Learned estimates of DFT results for real and hypothetical materials

Calculations on V_H in rhombohedral Th₅N₆H₂ (R3̄m) with ML-r2SCAN with HSE06 band edges (remark: further charges may be stable) yield a (0/−1) level relative to the valence band maximum of 2.30 eV.
Calculations on TiSi4Ge2MoN11 (C2/m) with ML-DFT (r2SCAN) yield a static k value of 12.5.
Calculations on amorphous Te85Sb15 oxide with ML-r2SCAN+rVV10 (remark: a learned potential made the glass) yield a ΔEf of -1.15 eV per atom.
Calculations on rhombohedral LaRhHg₂ (R3c) with ML-DFT (r2SCAN) yield an unscreened plasma frequency of 3.36 eV.
Calculations on amorphous Si₄₄Te₂₉Ge₂₁S₆ with an ML model of a learned potential yield a mass density of 4.15 g/cm3.
Calculations on amorphous Se₉₃Ge₇ with ML-r2SCAN+D3 (remark: a learned potential made the glass) yield a formation energy E_f of 0.03 eV per atom.
With ML-DFT (r2SCAN), we obtain for the (102) surface of SrPdCd (P21/c) a surface energy γ of 0.69 J/m2.
With ML-DFT (r2SCAN), we obtain for BeCrNi2Ge2 (P-3m1) a G-modulus of 60 GPa.
With ML-r2SCAN+rVV10, we obtain for Sc3SiS2 (Immm) an unscreened plasma frequency of 4.20 eV.
Calculations on amorphous Sc₂O₃-Ta₂O₅-MgO (31.9 mol% Ta₂O₅ and 31.9 mol% MgO, balance Sc₂O₃) with ML-hybrid DFT (HSE06) (remark: a learned potential made the glass) yield a predicted gap with tail states of 4.92 eV.
Calculations on orthorhombic CdH₁₆S₁₆O₅F₂ (Pmc2₁) with ML-r2SCAN+rVV10 yield an E_form of -0.56 eV per atom.
With ML-DFT (r2SCAN), we obtain for a neutral Zn vacancy in Zn (Fm-3m) (Zn-rich) a formation enthalpy of 0.21 eV.
Calculations on cubic KMgF₃(110) on cubic GaSb(110) with ML-r2SCAN+rVV10 (remark: this method failed a lab check) yield an interface separation energy of 0.49 J/m2.
Calculations on V_Si in trigonal BaCa₂ZnSi₂O₈ (P3̄) with ML-r2SCAN with HSE06 band edges (remark: further charges may be stable) yield a (0/−1) level relative to the valence band maximum of 2.59 eV.
With ML-DFT (r2SCAN), we obtain for orthorhombic Ca₇Ga₃N₂ (Cmmm) an unscreened plasma frequency of 2.79 eV.
Calculations on VAu₂ deposited on 3C-SiC(110) with ML-DFT (r2SCAN) yield an interfacial energy γ of 1.91 J/m2.
Calculations on monoclinic ZnC₄O₄·2H₂O (C2/c) with ML-hybrid DFT (HSE06) yield a predicted E_gap of 5.27 eV.
With ML-DFT (PBEsol), we obtain for the (010) orthorhombic LiV₂O₅ surface (Cmcm) a surface energy γ of 0.41 J/m2.
With ML-G0W0 with spin-orbit coupling, we obtain for tetragonal HgIr₂O₆ (P4₂mc) a predicted E_gap of 0.37 eV.
With ML-DFT (r2SCAN), we obtain for Li2GaAlSe4 (I-4) an E_form of -1.15 eV per atom.
Calculations on the (10-14) surface of CaGa2As2O7 (R32) (from the bulk band edges) with ML-DFT (r2SCAN) yield an ionization potential of 6.31 eV.
With ML-r2SCAN+rVV10, we obtain for triclinic La₇Bi₇PtS₂₃ (P1̄) (300 K) a κL (isotopically pure) of 1.12 W/m·K.
With ML-r2SCAN with HSE06 band edges, we obtain for Nᵢ in rhombohedral lithium thiocyanate (R3m) (remark: further charges may be stable) a (0/−1) level relative to the valence band maximum of 2.10 eV.
With ML-DFT (r2SCAN), we obtain for monoclinic LiAgAs₄ (P2₁/m) (300 K) a κL (isotopically pure) of 1.19 W/m·K.